## ScSi2 (space group Cmcm), Si and Sc on each other's sites, charge: 0
ML-r2SCAN results
antisite pair formation energy (nearby sites): 3.10 eV